Calculated results with some random noise added

When a Ta–Mg defect pair (TaHf–MgHf) in o-HfO2 (Pca21) is calculated with approximate HSE06, the double acceptor level (1-/2-) above Ev is 5.11 eV.